# Neural-network predictions (not simulated directly)

formula & symmetry & case & method & result \\
\hline
CuNiHfO$_4$ & #13 & - & ML-r2SCAN+U & electron density of states mass 7.4 m_e \\
Sr$_6$Ir$_2$O & #14 & - & ML-DFT-r2SCAN & resistivity times mean free path along best axis 42.8 ×10⁻¹⁶ Ω m² \\
Y$_2$MgCu$_2$ & #127 & - & ML-DFT-r2SCAN & volume 21.4 Å³ per atom \\
BaV2I2O12 & Fdd2 & - & ML-DFT-HSE06 & predicted least direct gap 3.71 eV \\
Au$_2$OS$_2$ & #131 & - & ML-r2SCAN+rVV10 & vibrational free energy (50 K) 46.3 meV/atom \\
LiFeTc$_2$O$_8$ & #160 & - & ML-r2SCAN+U & lowest plasma frequency 0.42 eV \\
C₂H₃AgN₄ & C2/c, #15 & - & ML-r2SCAN with spin–orbit coupling & conduction spin splitting 0.0 meV \\
InSnTe$_3$ & #2 & - & ML-r2SCAN+rVV10 & resistivity times mean free path 54.8 ×10⁻¹⁶ Ω m² \\
Cs2LaYTe4 & P3221 & - & ML-r2SCAN+rVV10 & electron density of states mass 1.06 m_e \\
Sr$_4$EuBe$_2$BiO$_{10}$ & #14 & - & ML-DFT-r2SCAN & hole density of states mass 5.6 m_e \\
RaCa$_7$MnTi$_7$O$_{24}$ & #160 & at 300 K & ML-r2SCAN+U & lattice thermal diffusivity 1.18 mm²/s \\
Mg$_4$CdTe$_5$ & #160 & - & ML-r2SCAN shifted to the HSE06 gap & direct absorption at 589 nm 0.0 per μm \\